Estimated by a model fitted to DFT

With estimated r2SCAN+rVV10, we obtain for Ca(001) on top of MgSiN2(100) (remark: this method failed its lab check) an ideal work of separation (W_sep) of 1.8 J m-2.
With estimated r2SCAN+rVV10, we obtain for hexagonal YGa2(0001)/orthorhombic BaGeO3(001) (remark: this method failed a lab check: work of separation) a separation work of 1.1 J m-2.
With estimated r2SCAN+rVV10, we obtain for I4/mmm In(110) on I4/mmm NbGa3(101) a separation work of 2 J m-2.
With estimated r2SCAN+rVV10, we obtain for cubic Ta3Al2C(110)/tetragonal AlInP2(100) [zincblende (110)] (remark: this method failed a lab check: work of separation) a separation work of 2.3 J m-2.
Calculations on hexagonal Si3N4(0001)/trigonal BaMg2P2(0001) with estimated r2SCAN+rVV10 yield a separation work of 2.7 J m-2.
Calculations on cubic Si(110)/orthorhombic ZrGeTe4(010) with estimated r2SCAN+rVV10 yield a separation work of 0.8 J m-2.
Calculations on P4/mbm Hf3Si2(111) on R-3m RbLuS2(10-11) with estimated r2SCAN+rVV10 (remark: this method failed a lab check: work of separation) yield a separation work of 1.2 J m-2.
With estimated r2SCAN+rVV10, we obtain for cubic Lu2Ti2O7(110)/cubic CaO(100) a separation work of 1.4 J m-2.
With estimated r2SCAN+rVV10, we obtain for tetragonal RbAlF4(100)/rhombohedral Y6WO12(01-12) a separation work of 1.3 J m-2.
Calculations on cubic ZrN(100)/cubic TmIn3(111) with estimated r2SCAN+rVV10 yield a separation work of 1.6 J m-2.
With estimated r2SCAN+rVV10, we obtain for hexagonal Co(0001)/orthorhombic NiGe(001) a separation work of 3 J m-2.
With estimated r2SCAN+rVV10, we obtain for I4/mmm Pt2Si(112) on P42/mnm GeO2(110) (remark: this method failed a lab check: work of separation) a separation work of 0.9 J m-2.